Surrogate-model predictions

Task: estimate the ML-DFT-HSE06 result for a Ga atom occupying a Sn lattice site next to a Ge atom occupying a Sn lattice site (Ga_Sn–Ge_Sn) in rutile tin dioxide (remark: shallow levels aren't counted).
Answer: ε(0/−) − Ev 0.93 eV

Q: What does ML-estimated DFT-r2SCAN give for diffusion of interstitial Mn in HfSiO4 (hafnium silicate) in I41/amd (zircon-type, singly positive)?
A: The migration barrier is 0.61 eV.

Task: estimate the ML-estimated DFT-HSE06 result for a Mg atom occupying a Ga lattice site next to a vacant Ga site (Mg_Ga–Va_Ga) in wurtzite gallium nitride in P63mc (remark: shallow levels aren't counted).
Answer: ε(−/2−) − Ev 1.76 eV

Task: estimate the ML-estimated DFT-HSE06 result for interstitial H next to interstitial K in zinc-blende AlAs in F-43m.
Answer: complex binding energy ((H_i–K_i)•• from H_i• + K_i•, positive = bound) -0.17 eV

Q: What does ML-estimated DFT-HSE06 give for Au migration by the interstitial mechanism in LaAlO3 in R-3c (rhombohedral, charge -1)?
A: The migration barrier is 1.14 eV.

Task: estimate the ML-predicted DFT-HSE06 result for C at an interstitial site next to Cl at an interstitial site (C_i–Cl_i) in zinc-blende gallium arsenide in F-43m.
Answer: complex binding energy ((C_i–Cl_i)× from C_i× + Cl_i×, positive = bound) 1.18 eV

Task: estimate the estimated DFT-HSE06 result for Sb on Ge's site next to interstitial C in diamond-cubic Ge in Fd-3m.
Answer: complex binding energy ((Sb_Ge–C_i)• from Sb_Ge• + C_i×, positive = bound) 0.24 eV

Task: estimate the ML-predicted DFT-HSE06 result for a F atom occupying an O lattice site next to a S atom occupying an O lattice site (F_O–S_O) in low quartz (silica) (remark: shallow levels aren't counted).
Answer: ε(2+/+) − Ev 0.49 eV

Q: What does estimated DFT-HSE06 give for a substitutional N impurity next to Fe at an interstitial site (N_Si–Fe_i) in diamond cubic silicon in Fd-3m?
A: The complex binding energy (neutral pair from neutral constituents, positive = bound) is 1.31 eV.

Task: estimate the estimated DFT-HSE06 result for Be at an interstitial site next to interstitial N (Be_i–N_i) in beta-silicon nitride in P63/m (remark: shallow levels aren't counted).
Answer: Ec − ε(2+/+) 5.72 eV

Q: What does ML-DFT-HSE06 give for a Hf atom occupying a Zr lattice site next to a P atom occupying an O lattice site (Hf_Zr–P_O) in monoclinic zirconia in P21/c (remark: shallow levels aren't counted)?
A: The Ec − ε(3+/2+) is 2.76 eV.

Q: What does ML-DFT-HSE06 give for Co at an interstitial site next to N at an interstitial site (Co_i–N_i) in rutile titanium dioxide in P42/mnm?
A: The complex binding energy ((Co_i–N_i)• from Co_i•• + N_i′, positive = bound) is 0.57 eV.

Task: estimate the ML-DFT-HSE06 result for a Ga atom occupying a Si lattice site next to N at an interstitial site (Ga_Si–N_i) in 4H-silicon carbide (remark: shallow levels aren't counted).
Answer: ε(0/−) − Ev 1.75 eV

Q: What does surrogate DFT-HSE06 give for a Be atom occupying a Zn lattice site next to a Nb atom occupying an In lattice site (Be_Zn–Nb_In) in InGaZnO4 (IGZO) in P2/m (modeled as an ordered alloy)?
A: The complex binding energy ((Be_Zn–Nb_In)•• from Be_Zn× + Nb_In••, positive = bound) is 0.12 eV.

Task: estimate the estimated DFT-HSE06 result for a Be atom occupying a Si lattice site next to a La atom occupying a Zr lattice site (Be_Si–La_Zr) in ZrSiO4 (zirconium silicate) in I41/amd.
Answer: complex binding energy ((Be_Si–La_Zr)′′ from Be_Si′ + La_Zr′, positive = bound) 0.06 eV

Q: What does ML-DFT-HSE06 give for a Cl atom occupying a N lattice site next to a Si atom occupying an Al lattice site (Cl_N–Si_Al) in wurtzite aluminum nitride in P63mc?
A: The complex binding energy ((Cl_N–Si_Al)× from Cl_N× + Si_Al• + e⁻, positive = bound) is 1.54 eV.

Task: estimate the ML-predicted DFT-HSE06 result for a vacant Ce site next to C at an interstitial site (Va_Ce–C_i) in ceria (CeO2) (remark: shallow levels aren't counted).
Answer: ε(0/2−) − Ev 3.05 eV

Task: estimate the ML-DFT-HSE06 result for W on Mo's site next to interstitial N in 2H-MoS2 in P63/mmc.
Answer: complex binding energy ((W_Mo–N_i)• from W_Mo× + N_i•, positive = bound) 0.09 eV

Task: estimate the ML-estimated DFT-HSE06 result for a Si atom occupying a Ge lattice site next to C at an interstitial site (Si_Ge–C_i) in argutite (germanium dioxide).
Answer: complex binding energy ((Si_Ge–C_i)• from Si_Ge× + C_i•, positive = bound) 0.35 eV

Task: estimate the estimated DFT-r2SCAN result for Va_O-mediated Cl_O diffusion in La2O3 (lanthanum oxide) in P-3m1 (hexagonal, singly negative).
Answer: migration barrier 2.65 eV

Q: What does surrogate DFT-HSE06 give for copper substituting for boron neighboring a nitrogen vacancy defect in c-BN (remark: shallow levels aren't counted)?
A: The ε(0/−) − Ev is 2.5 eV.

Q: What does ML-predicted DFT-HSE06 give for H at an interstitial site next to Na at an interstitial site (H_i–Na_i) in monoclinic hafnium oxide?
A: The complex binding energy (Fermi level at the host's own trapped hole's level, positive = bound) is -0.09 eV.

Task: estimate the ML-DFT-HSE06 result for a Mg atom occupying a Zn lattice site next to Cu at an interstitial site (Mg_Zn–Cu_i) in ZnTe (zinc telluride) in F-43m.
Answer: complex binding energy (neutral pair from neutral constituents, positive = bound) 0.12 eV

Q: What does estimated DFT-HSE06 give for an As atom occupying an O lattice site next to a vacant O site (As_O–Va_O) in monoclinic gallium oxide?
A: The complex binding energy (neutral pair from neutral constituents, positive = bound) is 0.9 eV.

Task: estimate the estimated DFT-HSE06 result for a P atom occupying an O lattice site next to a Te atom occupying an O lattice site (P_O–Te_O) in cubic yttrium oxide in Ia-3.
Answer: complex binding energy ((P_O–Te_O)••••• from P_O••••• + Te_O×, positive = bound) 1.94 eV

Q: What does surrogate DFT-HSE06 give for Cl on P's site next to interstitial C in zinc-blende InP in F-43m?
A: The complex binding energy (EF at the CBM, positive = bound) is 1.37 eV.

Q: What does ML-predicted DFT-r2SCAN give for diffusion of interstitial Sb in ZnSe (zinc selenide) in F-43m (zinc-blende, doubly positive)?
A: The migration barrier is 0.82 eV.

Task: estimate the ML-estimated DFT-HSE06 result for an Ag atom occupying a Si lattice site next to a Ge atom occupying a Si lattice site (Ag_Si–Ge_Si) in sinoite (disilicon dinitride oxide).
Answer: complex binding energy ((Ag_Si–Ge_Si)× from Ag_Si× + Ge_Si×, positive = bound) 0.23 eV

Q: What does ML-estimated DFT-HSE06 give for O on Sb's site next to Si on Ga's site in zinc-blende GaSb in F-43m?
A: The complex binding energy (neutral pair from neutral constituents, positive = bound) is 1.07 eV.

Q: What does ML-DFT-HSE06 give for a C atom occupying a S lattice site next to a La atom occupying a W lattice site (C_S–La_W) in 2H-tungsten disulfide?
A: The complex binding energy (EF at midgap, positive = bound) is 0.59 eV.

Q: What does ML-predicted DFT-r2SCAN give for diffusion of interstitial Ru in ZnO (zinc oxide) in P63mc (wurtzite, net charge +4)?
A: The migration barrier is 1.54 eV.

Task: estimate the surrogate DFT-HSE06 result for a Pd atom occupying a Ge lattice site next to Be at an interstitial site (Pd_Ge–Be_i) in zinc-blende Si0.5Ge0.5 (modeled as an ordered alloy).
Answer: complex binding energy ((Pd_Ge–Be_i)• from Pd_Ge× + Be_i•, positive = bound) 1.04 eV